# Surrogate-model predictions for real and hypothetical materials (not simulated directly)

At the ML-DFT (r2SCAN) level, SrCaPt2Sn4 [Amm2, #38] shows an elastic modulus c33 of 88 GPa. At the ML-DFT (r2SCAN) level, Ti3Ru3Ga2B [P-62m, #189] shows an elastic modulus c33 of 322 GPa. According to ML-r²SCAN+rVV10, AgScSnSe4 [Imma, #74] has an elastic modulus c33 of 75 GPa. At the ML-DFT (r2SCAN) level, MnNi5Rh2 [I4/mmm, #139] shows an elastic modulus c33 of 283 GPa. At the ML-DFT (r2SCAN) level, TaMn2Zn [P4/mmm, #123] shows an elastic modulus c33 of 211 GPa. At the ML-DFT (r2SCAN) level, Hg2Te2O7 [P-3m1, #164] shows an elastic modulus c33 of 131 GPa. At the ML-r²SCAN+U level, NiYO3 [R3c] shows an elastic modulus c33 of 242 GPa. At the ML-r²SCAN+U level, PbCdF6 [R-3, #148] shows an elastic modulus c33 of 53 GPa. At the ML-r²SCAN+rVV10 level, TaV2AsO8 [Cmmm, #65] shows an elastic modulus c33 of 469 GPa. According to ML-DFT (r2SCAN), ZnAg4Al [Amm2, #38] has an elastic modulus c33 of 146 GPa. At the ML-DFT (r2SCAN) level, Ni3IrPt2 [C2/m, #12] shows an elastic modulus c33 of 395 GPa. According to ML-DFT (r2SCAN), Cu2Ru [I4/mmm, #139] has an elastic modulus c33 of 243 GPa. At the ML-r²SCAN+rVV10 level, Mg8Zn3Bi4Sb18 [P-4, #81] shows an elastic modulus c33 of 63 GPa. At the ML-DFT (r2SCAN) level, La2Al2In [Cmcm, #63] shows an elastic modulus c33 of 96 GPa. At the ML-DFT (r2SCAN) level, Ti5MnIr6 [Immm, #71] shows an elastic modulus c33 of 354 GPa. At the ML-r²SCAN+rVV10 and r²SCAN level, LiAlB28Sb21As9 [I-42m, #121] shows an elastic modulus c33 of 229 GPa. According to ML-DFT (r2SCAN), BaZn4 [I4/mmm] has an elastic modulus c33 of 56 GPa. At the ML-DFT (r2SCAN) level, CaIn2Sb2O7 [R32, #155] shows an elastic modulus c33 of 83 GPa. At the ML-DFT (r2SCAN) level, CdZn3O4 [Pmn2_1, #31] shows an elastic modulus c33 of 188 GPa. At the ML-DFT (r2SCAN) level, HfPd6Si [P4/mmm, #123] shows an elastic modulus c33 of 259 GPa. At the ML-DFT (r2SCAN) level, Y8Pd2Ir [C2/m] shows an elastic modulus c33 of 91 GPa. According to ML-DFT (r2SCAN), Th2Ir3Al [R-3m] has an elastic modulus c33 of 314 GPa. According to ML-DFT (r2SCAN), Mn5Ga3 [Cmmm, #65] has an elastic modulus c33 of 132 GPa. At the ML-r²SCAN+rVV10 level, Be3Te2S [Cc] shows an elastic modulus c33 of 139 GPa. According to ML-DFT (r2SCAN), KNiAu3(CN)6 [P312] has an elastic modulus c33 of 125 GPa. At the ML-DFT (r2SCAN) level, CaFe2In [Pmma, #51] shows an elastic modulus c33 of 102 GPa. According to ML-DFT (r2SCAN), Ta11CrGe24 [C222, #21] has an elastic modulus c33 of 349 GPa. At the ML-DFT (r2SCAN) level, CaRbPdF6 [C2/c] shows an elastic modulus c33 of 40 GPa. According to ML-DFT (r2SCAN), Sb4As2PO [P2/m, #10] has an elastic modulus c33 of 70 GPa. At the ML-DFT (r2SCAN) level, GdMgSbO [P4/nmm, #129] shows an elastic modulus c33 of 92 GPa. At the ML-DFT (r2SCAN) level, LaPdNiIn [P-6m2, #187] shows an elastic modulus c33 of 100 GPa. At the ML-r²SCAN+rVV10 level, Ba3Bi2O2S4 [R-3m, #166] shows an elastic modulus c33 of 73 GPa.